crystal; space group; case; functional; result
monoclinic Ca2Ir2GaSn3; Cm, #8; -; ML-r²SCAN; elastic shear modulus 41.2 GPa
tetragonal CaYZn; I4mm, #107; (112) surface plane; an ML model of the study of adsorption in HSE06+D4 (starting from r2SCAN's structures); H adsorption energy (HSE06+D4) -1.02 eV